{"formula": "AlP/Al0.8125Ga0.1875P on AlAs0.625P0.375(001)", "xc": "ML-HSE06 + spin-orbit coupling", "remark": "this method failed a lab check", "E_v(AlP) - E_v(Al₀.₈₁₂₅Ga₀.₁₈₇₅P) [eV]": -0.12}
{"formula": "MgTe/In₀.₀₆₂₅Al₀.₉₃₇₅As₀.₅₆₂₅Sb₀.₄₃₇₅ heterostructure, (110) orientation, at the in-plane lattice constant of GaSb", "xc": "ML-HSE06 + spin-orbit coupling", "remark": "this method failed a lab check", "E_v(MgTe) - E_v(In₀.₀₆₂₅Al₀.₉₃₇₅As₀.₅₆₂₅Sb₀.₄₃₇₅) [eV]": -0.94}